MgN2I2 in C2/m, No. 12
functional: ML-r2SCAN shifted to the HSE06 gap with spin–orbit coupling
refractive index at 589 nm: 1.88

PdLi2F6 in P4_2/mnm, No. 136
functional: ML-r2SCAN shifted to the HSE06 gap
refractive index at 589 nm: 1.75

SnH38C21N4O12 in C2/m, No. 12
functional: ML-r2SCAN+rVV10 shifted to the HSE06 gap
refractive index at 589 nm: 1.66

Sr2AlTiS5 in Cmc21
functional: ML-r2SCAN shifted to the HSE06 gap
refractive index at 589 nm: 2.34

KIrF6 in I-4m2
functional: ML-r2SCAN shifted to the HSE06 gap
refractive index at 589 nm: 1.64

SiSnSeS3 in P3m1, No. 156
functional: ML-r2SCAN+rVV10 shifted to the HSE06 gap
refractive index at 589 nm: 2.86

CH6BrNO in Pbcm, No. 57
functional: ML-r2SCAN+rVV10 shifted to the HSE06 gap
refractive index at 589 nm: 1.67

Ba4SbAsO in P-3
functional: ML-r2SCAN+rVV10 shifted to the HSE06 gap
refractive index at 589 nm: 3.39